We used a machine-learned model to estimate what the named method would give for every value below; these are not calculations or measurements. Some random noise has been added.

According to ML-predicted HSE06, the Eb (energy released on pairing) for neutral pair from neutral constituents for the complex formed by a Li interstitial and a vanadium interstitial in rutile TiO₂ (P4₂/mnm, no. 136) equals about 0.21 eV.
The ML-predicted HSE06 number for the pair binding energy (neutral defects, positive = bound) of the (Nb_La–Mo_La) defect complex in hexagonal La2O3 (P-3m1, #164) is 0.1 eV.
The ML-predicted HSE06 pair binding energy (positive means attraction) for neutral pair from neutral constituents for In on Sn's site next to interstitial B in alpha-SnO (P4/nmm) is 1.3 eV.
Evaluating the Eb (neutral defects, isolated defects minus complex) for interstitial B next to interstitial vanadium in zinc-blende ZnS (F-43m) with ML-predicted HSE06 gives 3.8 eV.
Q: What is the ML-predicted HSE06 E_b (> 0 is attractive) for neutral pair from neutral constituents for Ta on Al's site next to interstitial Mn in wurtzite AlN (P63mc)? A: 0.9 eV.
The predicted binding energy (positive if they attract) (between neutral defects) for the Cr–P complex (Cr(i)–P(N)) in cubic BN (F-43m), using ML-predicted HSE06, is 1.1 eV.
With exchange and correlation described by ML-predicted HSE06, the binding energy (positive if they attract) (between neutral defects) for Co on W's site next to vanadium on W's site in 2H-WSe2 (P63/mmc) is 0.4 eV.
In ML-predicted HSE06, the binding energy (positive if they attract) (between neutral defects) associated with a nearest-neighbor Sc_Cu–Pd_i pair in cuprite cuprous oxide is about 1.6 eV.
Modelling an interstitial scandium atom neighboring an iron atom occupying a silicon lattice site in 4H-carborundum with ML-predicted HSE06, one finds that the complex binding energy (neutral defects, positive if bound) is 5.0 eV.
ML-predicted HSE06 | the gold-silicon pair (Au_In–Si_O) in IGZO (No. 10, atomically ordered alloy) | binding energy of the complex for neutral defects (isolated defects minus complex) | about 3.5 eV
In the case of the complex formed by an interstitial chromium atom and an interstitial ruthenium atom in monoclinic zirconia, the binding energy (neutral pair from neutral constituents, energy cost of separating the pair) from ML-predicted HSE06 is 0.7 eV.
What does ML-predicted HSE06 give for the binding energy (positive = bound) for neutral defects of the complex formed by a sodium dopant on a gallium site and a platinum dopant on a gallium site in wurtzite GaN? 1.30 eV.
